Values estimated by a neural network for known or invented materials (not calculations).

a-Al-B-P-Ba-O (cation ratio Al:B:P:Ba = 40:33:21:6); ML-r2SCAN+rVV10 (remark: a learned potential made the glass); energy of formation: -2.8 eV per atom
amorphous cobalt-iron-zirconium-boron alloy (76 at.% Co, 9 at.% Fe, 6 at.% Zr and 9 at.% B); ML-DFT-r2SCAN (remark: a learned potential made the glass); energy of formation: 0.0 eV per atom
amorphous gallium-antimony-tellurium (11 at.% Ga, 32 at.% Sb and 57 at.% Te); ML-r2SCAN+rVV10 (remark: a learned potential made the glass); energy of formation: -0.1 eV per atom
a-Ta-Hf-La-O (cation ratio Ta:Hf:La = 61:25:14); ML-r2SCAN+rVV10 (remark: a learned potential made the glass); energy of formation: -3.3 eV per atom
amorphous silver-aluminum-selenium (40 at.% Ag, 34 at.% Al and 26 at.% Se); ML-r2SCAN+rVV10 (remark: a learned potential made the glass); energy of formation: -0.4 eV per atom
a-Si18.4Al17.2B6.3O30.2N27.9; ML-r2SCAN+rVV10 (remark: a learned potential made the glass); energy of formation: -2.0 eV per atom
a-Sn-Ge-Bi-O (cation ratio Sn:Ge:Bi = 63:22:15); ML-r2SCAN+rVV10 (remark: a learned potential made the glass); energy of formation: -1.7 eV per atom
amorphous lutetium-lanthanum-antimony alloy (54 at.% Lu, 20 at.% La and 26 at.% Sb); ML-r2SCAN+rVV10 (remark: a learned potential made the glass); energy of formation: -0.7 eV per atom
amorphous arsenic-tellurium-selenium (16 at.% As, 27 at.% Te and 57 at.% Se); ML-r2SCAN+rVV10 (remark: a learned potential made the glass); energy of formation: 0.1 eV per atom
amorphous Nb at 3.464 g/cm³; ML-r2SCAN+rVV10 (remark: a learned potential made the glass); energy of formation: 0.4 eV per atom
a-IGZO (In:Ga:Zn = 76:13:11); ML-r2SCAN+rVV10 (remark: a learned potential made the glass); energy of formation: -1.8 eV per atom
a-La26.4Hf16.2O28.7N28.7; ML-r2SCAN+rVV10 (remark: a learned potential made the glass); energy of formation: -2.6 eV per atom